# Predictions of a model fitted to DFT for real and hypothetical materials (not first-principles results)

Within ML-r2SCAN+rVV10, RaSm₂S₄ (space group #62) is found to have a phonon free energy at 298 K of -27 meV per atom.
SrTa14Nb4Zn2Ag2 (space group P-1) was studied in ML-DFT-r2SCAN, where its phonon free energy at 298 K equals -40 meV per atom.
A-site-ordered spinel LiFeCr₄O₈ was studied in ML-r2SCAN+U, where its phonon free energy at 298 K equals 60 meV per atom.
potassium sulfamate (space group #57) was studied in ML-DFT-r2SCAN, where its phonon free energy at 298 K equals 118 meV per atom.